Learned estimates of DFT results for real and hypothetical materials.

interface of AgNbO₃ with BaHfₓSn₁₋ₓO₃ (x = 0.25) on Ba₀.₅Pb₀.₅SnO₃(001)
functional: an ML model of a dielectric-dependent hybrid with spin–orbit coupling
remark: this method failed a lab check
valence band offset of AgNbO₃ with respect to BaHf₀.₂₅Sn₀.₇₅O₃: 1.12 eV